Machine-learning estimates, not calculations

rutile GeO2, nearest-neighbour configuration of Ca occupying one Ge site and Be at a site normally held by Ge by ML-HSE06 => complex binding energy for total charge +1 1.99 eV
HfO2 [Pca21], Hf vacancy next to a Mn interstitial by surrogate HSE06 => pair binding energy (v_Hf(-4) + Mn_i(+2) → v_Hf–Mn_i(-2)) 3.93 eV
c-In2O3, C on In's site next to interstitial O by ML-HSE06 => defect-pair binding energy for C_In(+1) + O_i(+2) → C_In–O_i(+3) 0.9 eV
Sc2O3 [Ia-3], interstitial boron diffusion, bixbyite, charge +1 by ML-predicted r2SCAN => migration barrier 1.68 eV
tetragonal SrTiO3 [I4/mcm], one Cu atom in an interstitial position as a nearest neighbour of the S_O substitutional defect by ML-predicted HSE06 => complex binding energy for total charge +8 -0.49 eV
diamond-cubic Ge, Zn replacing a Ge atom paired with a H interstitial by ML-estimated HSE06 => binding energy (positive if they attract) (Zn_Ge(-2) + H_i(+1) → Zn_Ge–H_i(-1)) 1.1 eV
BeO [P63mc], migration of interstitial I, wurtzite, charge -1 by estimated r2SCAN => hopping barrier for long-range diffusion 2.07 eV
m-ZrO2, Ta_Zr substitutional defect with As on the O sublattice as its nearest neighbour by surrogate HSE06 => neutral complex dissociation energy 2.77 eV
zinc-blende ZnTe, one K atom in an interstitial position immediately neighbouring a single Al atom replacing Zn by ML-HSE06 => defect-pair binding energy for Al_Zn(+1) + K_i(+1) → Al_Zn–K_i(+2) -0.28 eV
Al2O3 [R-3c], interstitial W diffusion, corundum, charge +1 by ML-predicted HSE06 => energy barrier for diffusion (excluding formation) 2.82 eV
orthorhombic Si2N2O, interstitially diffusing Ru with charge +1 by surrogate r2SCAN => energy barrier for diffusion (excluding formation) 0.64 eV
ZrN [Fm-3m], Zn_Zr-V_Zr pair, rock-salt by estimated r2SCAN => diffusion barrier 3.46 eV
A-type La2O3, B occupying one La site in the first coordination shell of an extra Be atom between lattice sites by ML-HSE06 => binding energy (positive if they attract) (B_La(-2) + Be_i(0) → B_La–Be_i(-2)) 1.44 eV
CdTe [F-43m], +2 state of Ta_int, zinc-blende by ML-predicted r2SCAN => migration barrier 1.31 eV
ZnS, Hf_i^0, zinc-blende by ML-HSE06 => diffusion barrier 1.33 eV
beta-Ga2O3 [C2/m], nearest-neighbor pair of a Fe atom at an interstitial site and Sc at a Ga site by ML-HSE06 => complex binding energy with E_F at the host's own trapped hole's level 0.07 eV